A fitted model's guesses for real and hypothetical materials (not simulated directly).

Calculations on monoclinic SnPO₃ (Cc, No. 9) with ML-HSE06 yield an estimated E_gap of 3.53 eV. Calculations on orthorhombic K₃YMn₂Cu₆Si₃S₁₆ (Pbcm, No. 57) with ML-HSE06 yield an estimated E_gap of 2.30 eV. With ML-HSE06, we obtain for orthorhombic LiRa₃Zr₅Ta₃O₂₁ (Cmc2₁, No. 36) an estimated E_gap of 4.66 eV. Calculations on monoclinic C₁₀H₅IO₃ (Cm, No. 8) with ML-HSE06 yield an estimated E_gap of 3.16 eV. Calculations on Ra3GeO5 (Pm) with ML-HSE06 yield an estimated E_gap of 3.82 eV. Calculations on orthorhombic ThMoB₄ (thorium molybdenum boride) (Cmmm, No. 65) with ML-HSE06 yield an estimated E_gap of 0.00 eV. With an ML model of an optimally tuned hybrid with spin-orbit coupling, we obtain for Sn7ZrO16 (Immm) an estimated E_gap of 3.94 eV. With ML-GW (G₀W₀@r2SCAN), we obtain for La12Zr6In2Te9N16 (P21) an estimated E_gap of 1.85 eV. With ML-HSE06, we obtain for orthorhombic Sr₆Zr₈Cu₃Sb₃N₈ (Pnc2, No. 30) an estimated E_gap of 0.00 eV. With ML-HSE06, we obtain for monoclinic K₂Nb₃SbO₁₁ (C2/c, No. 15) an estimated E_gap of 4.28 eV. Calculations on monoclinic K₅ErMo₄O₁₆ (potassium erbium molybdenum oxide) (C2/c, No. 15) with ML-HSE06 (remark: 4f levels left out) yield an estimated E_gap of 5.47 eV. With ML-HSE06, we obtain for monoclinic Ba₂SrCaTe₄ (barium strontium calcium telluride) (P2/m, No. 10) an estimated E_gap of 2.23 eV. Calculations on monoclinic AlCl₄·3H₂O (P2₁/c, No. 14) with ML-HSE06 yield an estimated E_gap of 6.51 eV. With ML-HSE06, we obtain for monoclinic Au₂SbS₂ (C2/m, No. 12) an estimated E_gap of 1.47 eV. Calculations on NiCu2GeP4 (I4/mmm) with ML-HSE06 yield an estimated E_gap of 0.00 eV. With ML-HSE06, we obtain for monoclinic Ba₂NbMoO₆ (barium niobium molybdenum oxide) (C2/m, No. 12) an estimated E_gap of 1.32 eV.